Machine-learning estimates, not calculations

ML-estimated r²SCAN+rVV10 run on HoHg(110)/V₂C(110) junction finished: W_sep = 3.3 J/m2